{"compound": "magnesium diselenite", "space_group": "Pbcn, orthorhombic", "system": "at 300 K", "method": "ML-DFT-r2SCAN", "kL (no isotope scattering) [W m⁻¹ K⁻¹]": 3.08}
{"compound": "MgIn2SnAs4", "space_group": "I-42m, tetragonal", "method": "ML-r²SCAN+rVV10", "average LTC at room temperature excluding isotope scattering, from r2SCAN Boltzmann transport calculations [W m⁻¹ K⁻¹]": 13.2}
{"compound": "Ra6LuAc(CoO3)6", "space_group": "R-3, rhombohedral", "system": "temperature: 300", "method": "ML-DFT-r2SCAN", "average LTC at room temperature excluding isotope scattering, from r2SCAN Boltzmann transport calculations [W m⁻¹ K⁻¹]": 1.43}
{"compound": "Ga5Sb3Te3", "space_group": "Cm, monoclinic", "system": "temperature: 300", "method": "ML-DFT-r2SCAN", "average LTC at room temperature excluding isotope scattering, from r2SCAN Boltzmann transport calculations [W m⁻¹ K⁻¹]": 6.5}